Approximate values from a learned model for real and hypothetical materials (not first-principles results).

We ran ML-r²SCAN on La2Mg in Cmcm and found that its average sound speed v_avg is 2.04 km/s.
When monoclinic Tb2Ni2Sc in C2/m is calculated with ML-r²SCAN, the average sound speed v_avg is 1.95 km/s.